Provenance: each value below was estimated by a machine-learned model emulating the named method, and none was calculated or measured. Some random noise has been added.

Entry for the Zr interstitial next to Pd occupying one Ge site in SiGe (F-43m) (remark: all defects neutral): surrogate HSE06 pairwise binding energy = about 2.1 eV.
Density functional theory with surrogate r2SCAN puts the relaxed adhesion energy (work per area to split the interface, minimized over which surface keeps the impurity) for VC(001) (rock salt structure) coated with NiAl(110), with 13.0 Cl atoms per square nanometre at the boundary (remark: not checked against measurements) at about 0.1 J/m².
The value we adopt for the surrogate r2SCAN work of separation of Os(0001) in contact with monoclinic tungsten trioxide-type WO3(001) across an interface containing C at an areal density of 2.8 nm^-2 (remark: not checked against measurements) is about 0.50 J/m2.
The surrogate r2SCAN value of the interface segregation energy for one vanadium atom in an interstitial position sitting between the W film and the Si(111) surface (remark: an idealized interface) is about -2.4 eV.
For the nearest-neighbour pair of a single Bi atom replacing Al and the Pt_i defect in α-Al2O3, the binding energy (separated minus paired, all defects neutral) at the surrogate HSE06 level of theory is 1.6 eV.
Note on substitutional P at the interface between amorphous Y0.8Sr0.2O1.4 and Si(001) (remark: an idealized interface; a learned potential made the glass): minimum segregation energy (interface minus semiconductor interior, at the most favourable site) with surrogate r2SCAN is -0.5 eV.
Checked the surrogate HSE06 neutral-state binding energy for SiGe (F-43m) with substitutional Al on the Ge site sitting right next to the Ru_Si substitutional defect and got 0.1 eV.
The surrogate HSE06 stepwise interstitial binding energy for an interstitial Pd atom held at a cluster of three Se substituted next to a vacancy in silicon (remark: all defects neutral) is 1.7 eV.
Surrogate r2SCAN+rVV10 predicts the impurity-modified work of separation for Fe(110)/SrF2(111) (fluorite structure) with F at a dose of 5.8e14 cm^-2 between film and substrate (remark: this method failed a lab check: a work of adhesion's change between two substrates) to be 0.6 J/m².
Note that the surrogate HSE06 pairwise binding energy for a single Hf atom replacing Mo paired with Re substituting for Mo at nearest-neighbour distance in bulk 2H-MoS2 (remark: all defects neutral) is 0.42 eV.
Using surrogate HSE06, we find that the binding energy (drop in energy from two distant neutral defects to one neutral pair) for a single H atom replacing O immediately neighbouring a single O interstitial in La2O3 (P-3m1) is 2.3 eV.
The surrogate r2SCAN value of the impurity-modified work of separation for La(001) on Nb2C(01-11) (anti-CdI2 structure) with Ti at a dose of 1.1e15 cm^-2 between them (remark: not checked against measurements) is 2.03 J/m2.
For the Ag(111)-on-rutile-type IrO2(110) interface carrying Cl at an areal density of 11.4 nm^-2 (remark: not checked against measurements), surrogate r2SCAN gives the interfacial work of separation (both surfaces relaxed, impurity retained by the one that binds it more strongly) as about 1.3 J/m².
The value we adopt for the surrogate HSE06 neutral binding energy (referenced to the two isolated neutral defects, positive if pairing is favoured) of one Li atom in an interstitial position next to interstitial Co in SiGe is 0.6 eV.
If surrogate HSE06 is used for the first-neighbour pair formed by Ru on the Si sublattice and Y on the Ge sublattice in SiGe, ordered as zinc blende (the real alloy is random), the resulting pairing energy (isolated neutral defects minus neutral pair, positive if bound) is 2.2 eV.
For the binding energy (neutral pair relative to its separate neutral parts, positive if bound) for TiO2 (I41/amd) containing substitutional Hf on the Ti site and H at an interstitial site as nearest neighbours, the surrogate HSE06 value is about 1.0 eV.
